Estimated by a model fitted to DFT

| Crystal | Case | Method | Long-range migration barrier [eV] |
|---|---|---|---|
| rutile SnO2 | Mo on Sn moving with a neighbouring V_Sn with charge -2 | ML-r2SCAN | 3.78 |